Approximate values: calculated results with some random noise added.

Result for Mn migration by the interstitial mechanism in GeO2 (P42/mnm, rutile, charge +1, unpaired electrons: 4) (remark: At the lowest form or the saddle a carrier is only weakly bound, and spreads over much of the supercell), approximate r²SCAN level, upper bound on the migration barrier (in all three dimensions): about 1.75 eV.
The upper bound on the migration barrier (in all three dimensions) for lithium diffusing interstitially in hexagonal La₂O₃ (1+ charge state) (remark: The lowest form's or the saddle's largest moves, in the smaller cell and then in HSE06, add up to over 0.8 Å, so HSE06's value is less sure), according to approximate r²SCAN, is about 1.34 eV.
The upper bound on the migration barrier (in all three dimensions) that approximate r²SCAN assigns to hydrogen diffusing interstitially in tetragonal SnO (1+ charge state) is about 1.0 eV.
Approximate r²SCAN | diffusion of germanium-site scandium via germanium vacancies in rutile GeO₂ (5- charge state) (remark: The guest and the vacancy have formal charges of one sign, so they may repel, and be kept together only by the definition) | upper bound on the migration barrier (within the (1 1 0) plane) | 2.94 eV
According to approximate r²SCAN, the upper bound on the migration barrier (in all three dimensions) for Al migration by the interstitial mechanism in GeO2 (P3121, α-quartz, charge +3) equals about 1.4 eV.
The approximate r²SCAN prediction for the upper bound on the migration barrier (in all three dimensions) of diffusion of oxygen-site sulfur via oxygen vacancies in garnet Al₅Y₃O₁₂ (neutral charge state) (remark: At the highest saddle the closed shell isn't the lowest electronic state) is 3.39 eV.
Next is diffusion of titanium-site nickel via titanium vacancies in hcp Ti, where approximate r²SCAN puts the upper bound on the migration barrier (in all three dimensions) at about 1.0 eV.
Next is diffusion of tin-site hafnium via tin vacancies in rutile SnO₂ (4- charge state) (remark: r2SCAN's barrier changed by -0.36 eV from the smaller supercell to the larger, so it may not be converged in the cell's size), where approximate r²SCAN puts the upper bound on the migration barrier (in all three dimensions) at 3.37 eV.
For a system consisting of platinum diffusing interstitially in wurtzite ZnO (1+ charge state, unpaired electrons: 1), the approximate r²SCAN upper bound on the migration barrier (in all three dimensions) is 0.45 eV.
System: copper diffusing interstitially in zircon-type ZrSiO₄ (2+ charge state, unpaired electrons: 1); functional: approximate r²SCAN; upper bound on the migration barrier (in all three dimensions): 2.50 eV.
Modelling lanthanum diffusing interstitially in wurtzite AlN (3+ charge state) (remark: In r2SCAN a form with the displaced host atom further from the guest, or the host further rearranged, lies up to 1.0 eV below the lowest compact form) with approximate r²SCAN, one finds that the upper bound on the migration barrier (in all three dimensions) is 1.8 eV.
Density functional theory with approximate r²SCAN puts the upper bound on the migration barrier (in all three dimensions) for He migration by the interstitial mechanism in ZrSiO4 (I41/amd, zircon-type, charge 0) at 0.55 eV.
Within approximate r²SCAN, the upper bound on the migration barrier (within the (2 0 -1) plane) for manganese diffusing interstitially in θ-Al₂O₃ (2+ charge state, unpaired electrons: 5) comes to 1.7 eV.
For W migration by the vacancy mechanism in HfO2 (P21/c, monoclinic, on Hf's site, paired with a vacancy of Hf, charge -2) (remark: The r2SCAN search in the smaller supercell gave a path whose top lies 0.2 eV above this path's highest saddle in that same cell), the approximate r²SCAN upper bound on the migration barrier (in all three dimensions) is about 4.86 eV.
